In place of calculations or measurements, all entries below give a machine-learned model's estimate of what the named method would yield. Some random noise has been added.

Checked the ML-HSE06 hybrid DFT binding energy Eb (neutral defects, positive = bound) for In on Be's site next to Pt on Be's site in wurtzite BeO (P63mc) and got 1.1 eV.
In this work, the binding energy (positive if they attract) (between neutral defects) for a Bi dopant on an O site paired with Cl at an interstitial site in cubic Y2O3 (Ia-3) at the ML-HSE06 hybrid DFT level is 1.6 eV.
For an yttrium–niobium defect pair (Y_{La}–Nb_{Al}) in rhombohedral LAO (R3̄c), we find the ML-HSE06 hybrid DFT pair binding energy for neutral defects (isolated defects minus complex) to be 0.84 eV.
Estimated complex binding energy (> 0 is attractive) for neutral defects for the (V_Zn–Mo_Zn) defect complex in cubic zinc sulfide (ML-HSE06 hybrid DFT): 4.3 eV.
According to ML-HSE06 hybrid DFT, the E_bind for neutral defects (energy released on pairing) for a B atom occupying a Ge lattice site neighboring S in an interstitial position in rutile GeO2 equals about 4.0 eV.
If you need the binding energy (positive if they attract) (between neutral defects) for N on O's site next to Pd on Zr's site in ZrSiO4 (I41/amd), ML-HSE06 hybrid DFT gives about 1.9 eV.
Checked the ML-HSE06 hybrid DFT Eb (positive means attraction) for neutral pair from neutral constituents for a F-for-Se substitution adjacent to interstitial F in 2H-WSe₂ and got 1.9 eV.
Modelling a vacancy of Al next to As on O's site in α-Al2O3 (R-3c) with ML-HSE06 hybrid DFT, one finds that the pair binding energy (neutral pair from neutral constituents, positive means attraction) is 6.85 eV.
For the Fe-Ta pair (Fe_i–Ta_i) in monoclinic ZrO2 (P2_1/c), we find the ML-HSE06 hybrid DFT complex binding energy (neutral defects, energy released on pairing) to be 0.38 eV.
This section concerns the Sb_Se–P_Se center in 2H-WSe2, whose binding energy E_b (positive means attraction) for neutral pair from neutral constituents in ML-HSE06 hybrid DFT is 0.11 eV.
If you need the E_b for neutral defects (positive = bound) for a Ti interstitial neighboring a Sn atom occupying an In lattice site in bixbyite indium(III) oxide, ML-HSE06 hybrid DFT gives -0.7 eV.
For the pairing energy (neutral defects, positive = bound) for a Zn interstitial defect neighboring Zn substituting for B in h-BN, the ML-HSE06 hybrid DFT value is about 6.5 eV.
The value we adopt for the ML-HSE06 hybrid DFT binding energy (positive if they attract) (between neutral defects) of the Naᵢ–Si_{Sb} pair in GaSb is 1.06 eV.
